Estimated by a model fitted to DFT

With estimated r2SCAN+rVV10, we obtain for orthorhombic lanthanum chromite (001) covered by cubic tantalum nitride (100) (remark: this method failed a lab check: work of separation) a work per unit area to separate the interface into two free surfaces of 2.12 J/m2.
Calculations on rhombohedral RbTmS2 (0001) covered by monoclinic Nb2Se3 (10-1) with estimated r2SCAN+rVV10 (remark: this method failed a lab check: work of separation) yield a work per unit area to separate the interface into two free surfaces of 0.27 J/m2.
With estimated r2SCAN+rVV10, we obtain for orthorhombic tin monosulfide (100) covered by cubic zinc sulfide (111)A a work per unit area to separate the interface into two free surfaces of 0.32 J/m2.
Calculations on P-6m2 LiPd(10-10) on Pm-3m VIr3(100) with estimated r2SCAN+rVV10 yield a work per unit area to separate the interface into two free surfaces of 4.65 J/m2.
With estimated r2SCAN+rVV10, we obtain for orthorhombic BaSiN2 (010) covered by cubic scandium monoselenide (100) (remark: this method failed a lab check: work of separation) a work per unit area to separate the interface into two free surfaces of 0.38 J/m2.
With estimated r2SCAN+rVV10, we obtain for Fm-3m BaSe(100) on P42/mnm ZnF2(101) a work per unit area to separate the interface into two free surfaces of 0.8 J/m2.
With estimated r2SCAN+rVV10, we obtain for cubic lithium zinc phosphide (110) covered by rhombohedral LiPb (01-12) (remark: this method failed a lab check: work of separation) a work per unit area to separate the interface into two free surfaces of 0.68 J/m2.
With estimated r2SCAN+rVV10, we obtain for orthorhombic Ti3B4 (001) covered by cubic TiW (110) [bcc (110)] a work per unit area to separate the interface into two free surfaces of 3.51 J/m2.